{"compound": "Zn2Fe2Tc2O9", "space_group": "P-3c1", "system": "neutral Tc vacancy, technetium-rich environment", "method": "ML-r²SCAN", "defect formation energy (no ionic relaxation) [eV]": 8.2}
{"compound": "ordered Hg0.5Zn0.5Te", "space_group": "I-42d", "system": "neutral Hg vacancy, mercury-rich environment", "method": "ML-r²SCAN+rVV10", "defect formation energy (no ionic relaxation) [eV]": 1.95}